These calculated values have been blurred a little, so none is exact

* monoclinic hafnium oxide [P2₁/c], Si on the Hf site: approximate HSE06 charge-state transition level (0/1−) referenced to the VBM 3.98 eV
* corundum alumina [R3̄c], diffusion of interstitial Sn, net charge +4: approximate r²SCAN (remark: 1 of the search's elastic bands or relaxations gave no result, which could hide a lower path; In r2SCAN a form with the displaced host atom further from the guest, or the host further rearranged, lies up to 0.4 eV below the lowest compact form) E_mig for 3D diffusion 4.08 eV